Values estimated by a neural network

- Ta₈V [I4/mmm, #139]: ML-r2SCAN meta-GGA isochoric specific heat at 298 K 0.14 J/(g K)
- TaMnVGe [F-43m, #216]: ML-r2SCAN meta-GGA isochoric specific heat at 298 K 0.25 J/(g K)
- La₃TiAl₅In₃Rh₇ [I4/mmm, #139]: ML-r2SCAN meta-GGA isochoric specific heat at 298 K 0.27 J/(g K)
- Sc₂GaSbO₇ [Imma, #74]: ML-r2SCAN meta-GGA isochoric specific heat at 298 K 0.52 J/(g K)